ML-DFT-HSE06 gives Pd replacing Y (Pd$_\text{Y}$) in YMo$_{2}$N$_{5}$ (space group C2/c, No. 15) (remark: further charges may be stable) an E(+/0) - E$_{VBM}$ of 0.71 eV. ML-r2SCAN with HSE06 band edges predicts that P replacing O (P$_\text{O}$) in Zn$_{2}$V$_{2}$O$_{7}$ (zinc pyrovanadate) (space group C2/c, No. 15) (remark: further charges may be stable) has an E(0/-) - E$_{VBM}$ of 2.83 eV.